Mg3BeTe4 in P-43m by ML-r2SCAN0 (remark: without LO-TO splitting) → ω$_{max}$(Γ) 381 cm⁻¹